These calculated values have been blurred a little, so none is exact

silicon, S atom occupying a Si site paired with a Cl interstitial; approximate HSE06; binding energy of the neutral pair: 2.04 eV
bixbyite In2O3 (space group Ia-3), Ga replacing an In atom beside Al on the In site; approximate HSE06; energy lowering upon pairing, Al_In(0) + Ga_In(0) → Al_In–Ga_In(0): -0.13 eV
InGaZnO4 (space group P2/m), F on O's site next to interstitial H, an ordered alloy; approximate HSE06; pair binding energy at total charge +2: -0.42 eV
litharge-type SnO, 1NN complex of substitutional Na on the Sn site with the Y-on-Sn substitution; approximate HSE06; binding energy (positive if they attract) (Na_Sn(-1) + Y_Sn(+1) → Na_Sn–Y_Sn(0)): 0.39 eV
monoclinic Ga2O3, complex of a sulfur atom occupying an oxygen site and a gallium atom at an interstitial site; approximate HSE06 (remark: S_O–Ga_i(+3) may not be converged); thermodynamic charge transition level (+3/+1) from the valence band: 3.69 eV
bulk 2H-WSe2, Pt atom at an interstitial site carrying total charge 0; approximate r2SCAN; activation energy for migration (within the (0 0 1) plane): 1.25 eV
sinoite (Si2N2O), O vacancy paired with the O vacancy; approximate HSE06; complex binding energy for total charge +2: -0.88 eV
alpha-quartz SiO2 (space group P3221), 1NN complex of a single Na interstitial with one S atom in place of a host O atom; approximate HSE06 (remark: S_O–Na_i(+3) may not be converged; the host may rearrange around S_O–Na_i(+3); S_O(+2) may not be converged; the host may rearrange around S_O(+2)); fixed-charge binding energy (q = +3): -1.83 eV
wurtzite GaN, As on N's site next to Li on Ga's site; approximate HSE06 (remark: As_N–Li_Ga can rearrange into a lower defect); energy lowering upon pairing, As_N(0) + Li_Ga(-2) → As_N–Li_Ga(-2): 0.8 eV
zinc-blende CdTe, Si interstitial in the +2 charge state; approximate HSE06; migration enthalpy (in all three dimensions): 0.76 eV
cubic GaAs, Te on As's site next to a vacancy of Ga; approximate HSE06 (remark: v_Ga can rearrange into a lower defect); binding energy of the pair in charge state -2: 1.76 eV
monoclinic HfO2 (space group P21/c), substitutional Ta on the Hf site and a single La atom replacing Hf on neighbouring sites; approximate HSE06; defect-pair binding energy for La_Hf(0) + Ta_Hf(+1) → La_Hf–Ta_Hf(+1): -0.31 eV
wurtzite AlN (space group P63mc), C on N's site next to Ca on Al's site; approximate HSE06; neutral binding energy: 1.29 eV
CuAu-type InGaAs2, complex of beryllium on the gallium site and silicon at an indium site, an ordered alloy; approximate HSE06; equilibrium binding energy at the valence band's top: 0.03 eV
monoclinic ZrO2, 1NN complex of Ta substituting for Zr with the C_O substitutional defect; approximate HSE06; Fermi-level-dependent binding energy at mid-gap: -0.09 eV
cubic Sc2O3 (space group Ia-3), F in place of one O atom next to a vacancy on the O site; approximate HSE06; fixed-charge binding energy (q = +2): -0.21 eV